Surrogate-model predictions

Crystal, Symmetry, System, Theory, Result
baddeleyite (ZrO2), -, nearest-neighbor pair of In replacing a Zr atom and Ca replacing a Zr atom, surrogate HSE06, equilibrium binding energy at the conduction band's bottom -0.27 eV
wurtzite AlN, P63mc, Be on Al's site next to Ga on N's site, ML-predicted HSE06, binding energy in the neutral charge state 2.99 eV
"crystalline InGaZnO4, with Ga and Zn ordered in rows", -, Be at a site normally held by Zn next to Sc on the In sublattice, ML-predicted HSE06, fixed-charge binding energy for Be_Zn(0) + Sc_In(0) → Be_Zn–Sc_In(0) 0.01 eV
HfZrO4, Pc, "1NN complex of an extra Na atom between lattice sites with the Co interstitial, an ordered alloy", ML-estimated HSE06, Fermi-level-dependent binding energy at the conduction band's bottom 0.4 eV
zinc-blende GaAs, F-43m, Sr occupying one Ga site paired with Mn on the Ga sublattice at nearest-neighbour distance, estimated HSE06, binding energy of the pair in charge state 0 0.46 eV
diamond-cubic Ge, Fd-3m, Mo replacing a Ge atom next to interstitial Ni, surrogate HSE06, neutral binding energy 0.22 eV
zinc-blende GaSb, -, single W atom replacing Ga immediately neighbouring a single C atom replacing Sb, surrogate HSE06, energy released by the reaction C_Sb(-1) + W_Ga(+1) → C_Sb–W_Ga(0) 0.4 eV
zinc-blende ZnTe, -, single Ga atom replacing Te and the P-on-Te substitution side by side, ML-HSE06, binding energy of the complex formed via Ga_Te(0) + P_Te(-1) → Ga_Te–P_Te(-1) 0.26 eV
2H-MoS2, -, vanadium interstitial next to a Sc substitutional on Mo, ML-estimated HSE06, binding energy (positive if they attract) (Fermi level at mid-gap) 2.04 eV
cubic GaP, -, Be on Ga's site next to Cd on Ga's site, surrogate HSE06, binding energy with the Fermi level at mid-gap -0.29 eV
wurtzite GaN, -, single Ga interstitial with one Ga atom in an interstitial position as its nearest neighbour, estimated HSE06, fixed-charge binding energy (q = +1) 1 eV
cubic InP, F-43m, single C atom replacing P and the As-on-In substitution side by side, surrogate HSE06, pair binding energy (As_In(+2) + C_P(-1) → As_In–C_P(+1)) 0.93 eV
wurtzite BeO, P63mc, nearest-neighbour configuration of a single In atom replacing Be and the La_Be substitutional defect, surrogate HSE06, "binding energy, neutral complex from neutral partners 2.58 eV"
bixbyite Sc2O3, -, O vacancy beside S at an O site, ML-estimated HSE06, binding energy for all-neutral constituents 0.24 eV
α-Al2O3, -, Fe_i defect and Cl at a site normally held by O on neighbouring sites, ML-predicted HSE06, binding energy (positive if they attract) (Cl_O(-1) + Fe_i(0) → Cl_O–Fe_i(-1)) 0.78 eV
Si2N2O, Cmc21, "nearest-neighbor pair of an extra, interstitial Be atom and As substituting for O", ML-predicted HSE06, binding energy (positive if they attract) (As_O(0) + Be_i(+2) → As_O–Be_i(+2)) 0.76 eV
rutile GeO2, -, Sn substituting for Ge and a single Nb atom replacing Ge side by side, estimated HSE06, binding energy (positive if they attract) (between neutral defects) 0.04 eV
β-Ga2O3, -, Ga_i interstitial beside a germanium atom occupying a gallium site, ML-predicted HSE06, binding energy (positive if they attract) (Ge_Ga(+1) + Ga_i(+1) + 2 e⁻ → Ge_Ga–Ga_i(0)) 0.22 eV
β-Si3N4, -, nearest-neighbour pair of one Li atom in an interstitial position and an interstitial H atom, estimated HSE06, pair binding energy for a Fermi level at mid-gap 0.52 eV
α-quartz SiO2, -, Nb substituting for Si paired with a Li_i interstitial, surrogate HSE06, binding energy (positive if they attract) (Nb_Si(0) + Li_i(+1) → Nb_Si–Li_i(+1)) 0.27 eV
"SiGe, ordered as zinc blende (the real alloy is random)", -, C-on-Si substitution adjacent to the N-on-Si substitution, surrogate HSE06, complex binding energy for total charge -1 0.18 eV
wurtzite ZnO, -, 1NN complex of one Li atom in an interstitial position with an extra Mn atom between lattice sites, surrogate HSE06, pair binding energy (Li_i(+1) + Mn_i(0) + e⁻ → Li_i–Mn_i(0)) 0.27 eV
monoclinic HfO2, -, Ca at a Hf site next to interstitial K, estimated HSE06, stabilization energy of the pair in Ca_Hf(0) + K_i(+1) → Ca_Hf–K_i(+1) 0.39 eV
zinc-blende ZnS, F-43m, S_Zn substitutional defect next to the Ga_Zn substitutional defect, ML-predicted HSE06, binding energy (positive if they attract) (Ga_Zn(+1) + S_Zn(-2) → Ga_Zn–S_Zn(-1)) 1.08 eV
4H-SiC, -, nearest-neighbor pair of interstitial Co and Ga replacing a Si atom, ML-estimated HSE06, binding energy (positive if they attract) (Ga_Si(-1) + Co_i(0) → Ga_Si–Co_i(-1)) 0.25 eV
Si-I, -, Cu_i-K_i pair, ML-HSE06, pair binding energy at total charge +2 -0.2 eV
MgO, Fm-3m, nearest-neighbour configuration of a single Y atom replacing Mg and Ca at a site normally held by Mg, ML-HSE06, Fermi-level-dependent binding energy at the conduction band's bottom 0.2 eV
bixbyite Y2O3, -, interstitial cobalt beside strontium replacing an yttrium atom, surrogate HSE06, complex binding energy with E_F at mid-gap 0.44 eV
diamond, -, Be on C's site next to interstitial K, ML-predicted HSE06, binding energy (attraction positive) for Be_C(0) + K_i(+1) → Be_C–K_i(+1) 2.2 eV
zircon-type HfSiO4, -, 1NN complex of S on the O sublattice with P occupying one Si site, ML-HSE06, "energy lowering upon pairing, P_Si(-5) + S_O(0) → P_Si–S_O(-5) 1.33 eV"
bulk 2H-WS2, -, C replacing a S atom paired with a Se atom occupying a S site, estimated HSE06, binding energy of the pair in charge state 0 0.07 eV
CaF2, Fm-3m, interstitial N atom next to S substituting for F, ML-estimated HSE06, binding energy (positive if they attract) (S_F(0) + N_i(0) → S_F–N_i(0)) 1.99 eV